# Values estimated by a neural network for possibly hypothetical materials

When the nickel–phosphorus anti-site defect pair in hexagonal BeNiPRu in #191 (charge: 0) is calculated with ML-DFT-r2SCAN, the energy required to interchange two atoms on nearby lattice sites is 2.03 eV.
We ran ML-r²SCAN+rVV10 on BeSe(110)/SnO₂(101), fit 2 (remark: this method failed a lab check) and found that its interface separation energy is 1.34 J/m^2.
We ran ML-r²SCAN+rVV10 on Fm-3m BaF2(111) on F-43m ZnSe(110) (remark: this method failed a lab check) and found that its interface separation energy is 0.57 J/m^2.
We ran ML-DFT-r2SCAN on Ta2Ru3Ge2 in R3m and found that its shear modulus is 99 GPa.
When the (101) surface of Cd14SnSe16 in Cmm2 (from the bulk band edges) is calculated with ML-DFT-HSE06, the VBM depth below vacuum is 6.21 eV.
We ran ML-DFT-r2SCAN on the tetragonal ZrBaN₂(111) surface in #129 and found that its surface energy γ is 1.05 J/m^2.
When Ca3RhZn2 in Pnma is calculated with ML-DFT-r2SCAN, the compression modulus is 37.0 GPa.
When β-AlGaO3/β-Sc1.25In0.25Ga0.5O3 on β-Ga2O3(010) is calculated with an ML model of a dielectric-dependent hybrid+SOC (remark: this method failed a lab check), the valence band discontinuity ΔEv (positive if higher in β-AlGaO₃) is -0.04 eV.
When NbC(100)/YTaO₄(001), fit 2 is calculated with ML-r²SCAN+rVV10 (remark: this method failed a lab check), the interface separation energy is 1.19 J/m^2.
We ran ML-DFT-r2SCAN on amorphous Sn₂₅Si₁₃Se₅₅As₇ (remark: a learned potential made the glass) and found that its dielectric constant κ (static) is 18.1.
When the Zn₀.₈₇₅Cd₀.₁₂₅Se/Al₀.₈₁₂₅Ga₀.₁₈₇₅As interface, coherently strained to (001)-oriented Si₀.₂₅Ge₀.₇₅ is calculated with ML-HSE06+SOC (remark: this method failed a lab check), the valence band discontinuity ΔEv (positive if higher in Zn₀.₈₇₅Cd₀.₁₂₅Se) is -0.49 eV.
When KBiS₂(112̄0) deposited on GdAlO₃(100) is calculated with ML-r²SCAN+rVV10 with HSE06 band edges (remark: 4f levels left out), the valence band discontinuity ΔEv (positive if higher in KBiS₂) is 1.99 eV.
When the orthorhombic AlRa₃N₃(011) surface in #62 is calculated with ML-DFT-r2SCAN, the VBM depth below vacuum is 1.62 eV.
When the monoclinic BaGeO₂(010) surface in #14 (from the bulk band edges) is calculated with ML-DFT-r2SCAN, the VBM depth below vacuum is 3.52 eV.
We ran ML-r²SCAN+rVV10 on MgBr₂(0001)/Sr₂Si(100) (remark: this method failed a lab check) and found that its interface separation energy is 0.21 J/m^2.
We ran ML-DFT-r2SCAN on the orthorhombic RhIn(101) surface in #63 and found that its E_vac − EF is 4.54 eV.